Estimates for ideal, clean interfaces

zinc indium telluride (100) grown on niobium iron antimonide (110) was studied in ML-predicted r2SCAN+rVV10, where its work of separation (WoS) equals 1.64 J m-2.